# Learned estimates of DFT results

ML-r2SCAN run on amorphous SiO₂/HfO₂ with a mixed-oxide dipole layer (75% Ge, 25% Pb) (remark: a learned potential made the glass; this method failed a lab check; the HfO2 is largely crystalline) finished: threshold shift = -0.41 V
ML-r2SCAN run on amorphous SiO₂/HfO₂ with a mixed-oxide dipole layer (75% Ta, 25% Sr) (remark: a learned potential made the glass; this method failed a lab check; the HfO2 is largely crystalline) finished: threshold shift = -0.44 V
ML-r2SCAN run on amorphous SiO2/HfO2 with an oxide layer of 75% Tb and 25% B (remark: a learned potential made the glass; this method failed a lab check; the HfO2 is largely crystalline) finished: threshold shift = -0.33 V
ML-r2SCAN run on amorphous SiO₂/HfO₂ with a mixed-oxide dipole layer (75% Y, 25% Rb) (remark: a learned potential made the glass; this method failed a lab check; the HfO2 is largely crystalline) finished: threshold shift = -0.87 V
ML-r2SCAN run on amorphous SiO₂/HfO₂ with a mixed-oxide dipole layer (50% Sn, 50% Sr) (remark: a learned potential made the glass; this method failed a lab check; the HfO2 is largely crystalline) finished: threshold shift = -0.63 V
ML-r2SCAN run on amorphous SiO₂/HfO₂ with a mixed-oxide dipole layer (75% Rb, 25% Y) (remark: a learned potential made the glass; this method failed a lab check; the HfO2 is largely crystalline) finished: threshold shift = -1.74 V
ML-r2SCAN run on amorphous SiO₂/HfO₂ with a mixed-oxide dipole layer (75% Ca, 25% Sc) (remark: a learned potential made the glass; this method failed a lab check; the HfO2 is largely crystalline) finished: threshold shift = -0.69 V
ML-r2SCAN run on amorphous SiO₂/HfO₂ with a mixed-oxide dipole layer (75% Ta, 25% B) (remark: a learned potential made the glass; this method failed a lab check; the HfO2 is largely crystalline) finished: threshold shift = -0.21 V
ML-r2SCAN run on amorphous SiO₂/HfO₂ with a mixed-oxide dipole layer (75% Sr, 25% Ag) (remark: a learned potential made the glass; this method failed a lab check; the HfO2 is largely crystalline) finished: threshold shift = -1.25 V
ML-r2SCAN run on amorphous SiO₂/HfO₂ with a mixed-oxide dipole layer (75% Sc, 25% V) (remark: a learned potential made the glass; this method failed a lab check; the HfO2 is largely crystalline) finished: threshold shift = -0.15 V
ML-r2SCAN run on amorphous SiO2/HfO2 with an oxide layer of 75% Ag and 25% Bi (remark: a learned potential made the glass; this method failed a lab check; the HfO2 is largely crystalline) finished: threshold shift = -0.91 V
ML-r2SCAN run on amorphous SiO2/HfO2 with an oxide layer of 75% Al and 25% Ag (remark: a learned potential made the glass; this method failed a lab check; the HfO2 is largely crystalline) finished: threshold shift = -0.35 V